Estimated by a model fitted to DFT

When RaF₂(111) on top of GaAs(110) is calculated with surrogate r2SCAN+rVV10, the ideal work of separation (W_sep) is 0.85 J m⁻². We ran surrogate r2SCAN+rVV10 on ZnAl₂O₄(110) on top of GdScO₃(100) and found that its ideal work of separation (W_sep) is 3.25 J m⁻².